compound & space group & case & method & γ$_{surf}$ [J/m²] \\
\hline
AlCrZn$_{2}$ & P4/mmm, no. 123 & (101) facet & ML-PBEsol & 1.71 \\